| crystal | space group | case | method | remark | result |
|---|---|---|---|---|---|
| Au3 P5 W2 | P3_121, #152 | - | ML-r2SCAN | - | estimated VBM–CBM gap 0.00 eV |
| NaRh2Ga4 | Pnma | (011) surface | ML-r2SCAN | - | surface formation energy 0.91 J/m^2 |
| Ca2TiIr3 | P63/mmc | - | ML-r2SCAN | - | modulus of elasticity in shear 52 GPa |
| N7 Ti3 W3 | R3, #146 | - | ML-r2SCAN | - | modulus of elasticity in shear 160 GPa |
| Pmc21 ScAlN2(010) [wurtzite (10-10)] on I-42d AgAlSe2(101) | - | - | ML-r²SCAN+rVV10 with HSE06 band edges | - | barrier height for holes going from ScAlN2 to AgAlSe2 -0.49 eV |
| Li1 N1 O6 U1 | P-1, #2 | - | ML-HSE06 | - | estimated VBM–CBM gap 4.55 eV |
| Ge1 O6 Te1 Ti1 | P-31c, #163 | - | ML-HSE06+D3 | - | estimated VBM–CBM gap 2.17 eV |
| interface of In0.1875Al0.125Ga0.6875As with AlxGa1−xAs (x = 0.375), strained to In0.125Al0.875P (110) | - | - | ML-HSE06+SOC | this method failed a lab check | barrier height for holes going from In0.1875Al0.125Ga0.6875As to Al0.375Ga0.625As 0.25 eV |
| SiGe7Te2Se14 | Pc | - | ML-r²SCAN+rVV10 | - | Tr(κL)/3 of the isotopically pure material at room temperature (BTE, r2SCAN functional) 0.75 W/(m·K) |
| La1 Mg2 S1 (113) | P4_2/mmc, #131 | - | ML-r2SCAN | - | surface formation energy 0.73 J/m^2 |
| In2 Nb1 O5 | Cmm2, #35 | Nb vacancy | ML-r²SCAN with HSE06 band edges | further charges may be stable | (0/+) charge transition level above the VBM 0.48 eV |
| Rh1 Si1 Ti1 | P-62m, #189 | - | ML-r2SCAN | - | bulk resistivity at room temperature 139 μΩ cm |
| Pm-3m Na3OCl(100) on P42/mnm Bi2MgO6(100) | - | - | ML-r²SCAN+rVV10 with HSE06 band edges | - | barrier height for holes going from Na3OCl to Bi2MgO6 0.41 eV |
| As1 Sb1 Sn2 | I-42d, #122 | As diffusing interstitially, path: the easiest | ML-HSE06 on a learned potential's paths | - | migration energy ΔEm 0.49 eV |
| HfPtGa6 | R-3m | (10-17) surface | ML-r2SCAN | - | surface formation energy 0.96 J/m^2 |
| amorphous Ti49Bi35Se16 oxide | - | - | ML-r²SCAN with HSE06's shift | a learned potential made the glass; this method failed a lab check | estimated optical band gap (Tauc) 3.73 eV |
| Sr2Al2O5 | P4mm | (112) surface | ML-r2SCAN | - | surface formation energy 1.25 J/m^2 |
| Ba3Cr2GdO9 | C2 | - | ML-r²SCAN+U | without LO-TO splitting | highest optical phonon frequency at Γ 772 cm⁻¹ |
| K3 Sb2 Se3 Te3 Y1 (100) | C2/m, #12 | - | ML-r²SCAN+rVV10 | - | E_vac − E_VBM 4.29 eV |
| AgIn5Se8(001) (P-42m)/CuInS2(110) (I-42d) interface | - | - | ML-r²SCAN+rVV10 with HSE06 band edges | - | barrier height for holes going from AgIn5Se8 to CuInS2 -0.47 eV |
| KTaO3/LaAl0.5Sc0.5O3 on K0.5Na0.5TaO3(001) | - | - | an ML model of a dielectric-dependent hybrid+SOC | this method failed a lab check | barrier height for electrons going from KTaO3 to LaAl0.5Sc0.5O3 2.71 eV |
| Hf1 N4 Ta1 Tb1 (001) | Pnma, #62 | - | ML-r2SCAN | 4f levels left out | E_vac − E_VBM 4.99 eV |
| N9 Nb2 Si3 Ta1 | Pca2_1, #29 | - | ML-r2SCAN | - | ε(0) 20.8 |
| K1 O8 Sb3 | P2_1/c, #14 | - | ML-r2SCAN | - | ε(0) 10.3 |